- BaSi6 on Si(001), with segregated S: ML-r2SCAN interface energy -0.19 J/m²
- film of Au2Pb on O-terminated diamond(001): ML-r2SCAN interface energy -1.11 J/m²
- film of CuAl2 on Si(110): ML-r2SCAN interface energy 1.03 J/m²
- film of MoIr3 on β-Ga2O3(-201): ML-r2SCAN interface energy 2.49 J/m²
- film of ZrNi on AlP(001): ML-r2SCAN interface energy 0.01 J/m²
- film of LaCu2 on GaN(000-1): ML-r2SCAN interface energy 0.37 J/m²
- YIr on AlN(10-10): ML-r2SCAN interface energy 1.40 J/m²
- film of NbPd3 on Si(110), with P segregation: ML-r2SCAN interface energy -0.11 J/m²
- film of Co2Si on AlN(10-10): ML-r2SCAN interface energy 2.66 J/m²
- film of PdAs2 on 4H-SiC(000-1): ML-r2SCAN interface energy 1.69 J/m²
- film of YB12 on Si(001): ML-r2SCAN interface energy 1.57 J/m²
- Pt2Ge on GaN(0001): ML-r2SCAN interface energy 0.99 J/m²
- film of Zr5Si3 on 3C-SiC(110): ML-r2SCAN interface energy 2.10 J/m²
- film of Rh2Ge on CdS(000-1): ML-r2SCAN interface energy 0.96 J/m²
- film of InBi on ZnO(10-10): ML-r2SCAN interface energy 0.76 J/m²
- film of Ag3In on Si(111), with As segregation: ML-r2SCAN interface energy 0.55 J/m²